Note: every value here is a machine-learned estimate of the named method's result; none was calculated or measured. Some random noise has been added.

Within the surrogate r2SCAN+rVV10 approximation, the relaxed separation work (lower of the values for leaving the impurity on the film or on the substrate) for a film of Cu (111) on Sr-terminated SrZrO₃ (101) with 3/4 ML of Mg at the interface (remark: this method failed a lab check: a work of adhesion's change between two substrates) takes the value 1.2 J/m^2.
Result for the In (101)/NiSi (011) boundary decorated with 3.0e14 atoms/cm² of Cl (remark: not checked against measurements), surrogate r2SCAN meta-GGA level, separation energy per unit area (after relaxation, impurity kept on the side that minimizes the energy): 0.9 J/m^2.
Evaluating the relaxed work of separation (cost per unit area of detaching the film, with the impurity on the more favourable face) for the Ag (111)/OsB₂ (210) interface after the addition of 6.3 atoms/nm² of H (remark: this method has passed no lab check, and failed one on pairs that react) with surrogate r2SCAN+rVV10 gives 1.47 J/m^2.
For Tl (0001) in contact with TiC (001) across an interface containing 13.4 Cl atoms per square nanometre (remark: this method has passed no lab check, and failed one on pairs that react), we find the surrogate r2SCAN+rVV10 relaxed film-substrate work of separation to be about 0.6 J/m^2.
Going by surrogate r2SCAN+rVV10, the impurity-modified work of separation for In (101)/Sr-terminated SrVO₃ (001) with N impurities at 9.6e14 cm⁻² between film and substrate (remark: this method has passed no lab check, and failed one on pairs that react) should be 0.2 J/m^2.
